Estimated by a model fitted to DFT

| formula | space group | case | method | result |
|---|---|---|---|---|
| GaP | - | nearest-neighbor Be(Ga)–Ba(Ga) pair | ML-HSE06 | binding energy E_b for neutral pair from neutral constituents (positive = bound) 1.19 eV |
| α-Al2O3 | R-3c, No. 167 | nearest-neighbor K(i)–Ca(Al) pair | ML-predicted HSE06 | binding energy E_b for (Ca(Al)-K(i)) (q = +2) from Ca(Al) (q = +1) + K(i) (q = +1) (positive = bound) 0.19 eV |
| 2H-WS2 | - | nearest-neighbor Sr(W)–Nb(W) pair | ML-predicted HSE06 | binding energy E_b for (Nb(W)-Sr(W)) (q = -3) from Nb(W) (q = -1) + Sr(W) (q = -2) (positive = bound) -1.04 eV |
| C | Fd-3m | O on C's site next to Ti on C's site | ML-HSE06 | binding energy E_b for Fermi energy at the valence band edge (positive = bound) 2.83 eV |
| β-Si3N4 | - | nearest-neighbor Mn(Si)–Hf(Si) pair | ML-HSE06 | binding energy E_b for (Hf(Si)-Mn(Si)) (q = -2) from Hf(Si) (q = 0) + Mn(Si) (q = -2) (positive = bound) 0.33 eV |
| rutile SnO2 | P42/mnm, No. 136 | nearest-neighbor Lu(Sn)–Ga(Sn) pair | ML-predicted HSE06 | binding energy E_b for (Ga(Sn)-Lu(Sn)) (q = 0) from Ga(Sn) (q = 0) + Lu(Sn) (q = 0) (positive = bound) 0.91 eV |
| InP | - | nearest-neighbor Cu(i)–Na(In) pair | surrogate HSE06 | binding energy E_b for (Na(In)-Cu(i)) (q = -1) from Na(In) (q = -2) + Cu(i) (q = +1) (positive = bound) 0.97 eV |
| 4H-SiC | - | nearest-neighbor Sc(Si)–Au(C) pair | ML-predicted HSE06 | binding energy E_b for (Au(C)-Sc(Si)) (q = -2) from Au(C) (q = -1) + Sc(Si) (q = -1) (positive = bound) 0.4 eV |
| wurtzite ZnO | P63mc | Ag on Zn's site next to Zr on Zn's site | surrogate HSE06 | binding energy E_b for Fermi energy at the valence band edge (positive = bound) -0.02 eV |
| InGaZnO4 | P2/m, No. 10 | nearest-neighbor Lu(Ga)–Fe(In) pair, ordered mixed crystal | surrogate HSE06 | binding energy E_b for (Fe(In)-Lu(Ga)) (q = -1) from Fe(In) (q = -1) + Lu(Ga) (q = 0) (positive = bound) 0.14 eV |
| Si | - | nearest-neighbor Li(i)–S(Si) pair | ML-estimated HSE06 | binding energy E_b for neutral pair from neutral constituents (positive = bound) 0.78 eV |
| HfZrO4 | Pc, No. 7 | nearest-neighbor In(Zr)–Cu(Zr) pair, ordered mixed crystal | ML-estimated HSE06 | binding energy E_b for Fermi level at the host's own trapped hole's level (positive = bound) 0.7 eV |
| AlN | - | nearest-neighbor N(i)–Li(Al) pair | surrogate HSE06 | binding energy E_b for neutral pair from neutral constituents (positive = bound) 3.68 eV |
| GaN | - | nearest-neighbor Y(Ga)–Ca(Ga) pair | ML-predicted HSE06 | binding energy E_b for neutral pair from neutral constituents (positive = bound) -0.01 eV |
| α-quartz SiO2 | P3221 | Cu on Si's site next to N on O's site | surrogate HSE06 | binding energy E_b for Fermi energy at the valence band edge (positive = bound) 4.21 eV |
| anatase (TiO2) | - | nearest-neighbor La(Ti)–La(Ti) pair | ML-HSE06 | binding energy E_b for neutral pair from neutral constituents (positive = bound) 0.31 eV |